# Properties predicted by machine learning for materials that may not exist (not first-principles results)

Compound; Method; Result
HgCdTe (Hg content 68.75%)–Cd0.6875Mg0.3125S0.25Te0.75 heterointerface, strained to Hg0.1875Zn0.25Cd0.4375Mg0.125Te (001); ML-HSE06 + SOC; estimated bandgap of Hg0.6875Cd0.3125Te 0.153 eV
InAlAs (In content 6.25%)–InAlAs (In content 43.75%) heterointerface, strained to InP (001); ML-HSE06 + SOC; estimated bandgap of In0.0625Al0.9375As 1.67 eV
In0.25Al0.1875Ga0.5625P–Al0.5625Ga0.4375As0.6875P0.3125 heterointerface, strained to GaP (001); ML-HSE06 + SOC; estimated bandgap of In0.25Al0.1875Ga0.5625P 1.98 eV
InGaAs (In content 81.25%)–InAsP (P content 81.25%) heterointerface, strained to InP (001); ML-HSE06 + SOC; estimated bandgap of In0.8125Ga0.1875As 0.419 eV
In0.625Ga0.375As0.5P0.5–InGaP (In content 75%) heterointerface, strained to GaAs (001); ML-HSE06 + SOC; estimated bandgap of In0.625Ga0.375As0.5P0.5 1.14 eV
AlAs0.1875P0.8125/Al0.5625Ga0.4375As0.125Sb0.875 on InP(110); ML-HSE06 + SOC; estimated bandgap of AlAs0.1875P0.8125 1.52 eV
GaAs/GaAs0.25P0.625Sb0.125 on Si(001); ML-HSE06 + SOC; estimated bandgap of GaAs 1.15 eV
InGaAs (In content 43.75%)–InAlAs (In content 50%) heterointerface, strained to In0.25Ga0.75As (001); ML-HSE06 + SOC; estimated bandgap of In0.4375Ga0.5625As 0.75 eV
InAlAs (In content 75%)–In0.8125Al0.1875As0.8125Sb0.1875 heterointerface, strained to GaSb (110); ML-HSE06 + SOC; estimated bandgap of In0.75Al0.25As 0.546 eV
In0.875Ga0.125P/In0.8125Al0.1875P on GaSb(110); ML-HSE06 + SOC; estimated bandgap of In0.875Ga0.125P 0.62 eV
GaPSb (Sb content 93.75%)–AlGaSb (Al content 75%) heterointerface, strained to InP (001); ML-HSE06 + SOC; estimated bandgap of GaP0.0625Sb0.9375 0.71 eV
In0.375Al0.25Ga0.375Sb–InAlAs (In content 62.5%) heterointerface, strained to InP (001); ML-HSE06 + SOC; estimated bandgap of In0.375Al0.25Ga0.375Sb 0.56 eV
GaSb–SiGe (Ge content 71.875%) heterointerface, strained to In0.5625Al0.4375P (110); ML-HSE06 + SOC; estimated bandgap of GaSb 0.350 eV
InAlP (In content 93.75%)–InGaP (In content 93.75%) heterointerface, strained to Al0.9375Ga0.0625As (110); ML-HSE06 + SOC; estimated bandgap of In0.9375Al0.0625P 1.50 eV
CdMgS (Cd content 31.25%)–ZnCdS (Zn content 56.25%) heterointerface, strained to GaAs (110); ML-HSE06 + SOC; estimated bandgap of Cd0.3125Mg0.6875S 3.55 eV
In0.9375Ga0.0625As0.6875P0.3125–InAlAs (In content 31.25%) heterointerface, strained to ZnSe0.5Te0.5 (001); ML-HSE06 + SOC; estimated bandgap of In0.9375Ga0.0625As0.6875P0.3125 0.63 eV
GaAs–In0.0625Al0.625Ga0.3125As heterointerface, strained to GaAs0.5625Sb0.4375 (001); ML-HSE06 + SOC; estimated bandgap of GaAs 0.75 eV
MgS–AlAsSb (Sb content 31.25%) heterointerface, strained to GaAs (001); ML-HSE06 + SOC; estimated bandgap of MgS 4.49 eV
InGaP (In content 50%)–In0.25Al0.75As0.875P0.125 heterointerface, strained to GaAs (001); ML-HSE06 + SOC; estimated bandgap of In0.5Ga0.5P 1.95 eV
In0.0625Al0.9375As0.875Sb0.125–Al0.5625Ga0.4375As0.5Sb0.5 heterointerface, strained to InP (001); ML-HSE06 + SOC; estimated bandgap of In0.0625Al0.9375As0.875Sb0.125 1.57 eV
Cd0.4375Mg0.5625S0.875Te0.125–In0.1875Al0.75Ga0.0625As0.625Sb0.375 heterointerface, strained to GaAs (001); ML-HSE06 + SOC; estimated bandgap of Cd0.4375Mg0.5625S0.875Te0.125 2.39 eV
InGaP (In content 62.5%)–AlGaAs (Al content 62.5%) heterointerface, strained to InP (110); ML-HSE06 + SOC; estimated bandgap of In0.625Ga0.375P 1.21 eV
InAlAs (In content 12.5%)–Al0.5625Ga0.4375As0.4375Sb0.5625 heterointerface, strained to GaSb (001); ML-HSE06 + SOC; estimated bandgap of In0.125Al0.875As 1.13 eV
InGaAs (In content 56.25%)–Zn0.0625Cd0.9375S0.9375Se0.0625 heterointerface, strained to InP (001); ML-HSE06 + SOC; estimated bandgap of In0.5625Ga0.4375As 0.61 eV
MgSSe (Se content 81.25%)–InAlAs (In content 81.25%) heterointerface, strained to In0.8125Al0.1875As (001); ML-HSE06 + SOC; estimated bandgap of MgS0.1875Se0.8125 3.43 eV
SiGe (Ge content 65.625%)–Si0.90625Ge0.0625Sn0.03125 heterointerface, strained to Si (001); ML-HSE06 + SOC; estimated bandgap of Si0.34375Ge0.65625 0.67 eV
In0.3125Ga0.6875As/GaP0.6875Sb0.3125 on In0.3125Al0.6875P(001); ML-HSE06 + SOC; estimated bandgap of In0.3125Ga0.6875As 0.89 eV
Ge–SiGe (Ge content 84.375%) heterointerface, strained to Si (110); ML-HSE06 + SOC; estimated bandgap of Ge 0.315 eV
GaAsSb (Sb content 6.25%)–SiGe (Ge content 93.75%) heterointerface, strained to Si0.6875Ge0.3125 (001); ML-HSE06 + SOC; estimated bandgap of GaAs0.9375Sb0.0625 1.04 eV
GaSb–In0.625Ga0.375As0.9375P0.0625 heterointerface, strained to AlP0.3125Sb0.6875 (110); ML-HSE06 + SOC; estimated bandgap of GaSb 0.58 eV
Si–AlAsP (P content 50%) heterointerface, strained to Si (001); ML-HSE06 + SOC; estimated bandgap of Si 1.17 eV
InPSb (Sb content 18.75%)–Zn0.4375Cd0.5625S0.6875Te0.3125 heterointerface, strained to InP (001); ML-HSE06 + SOC; estimated bandgap of InP0.8125Sb0.1875 0.81 eV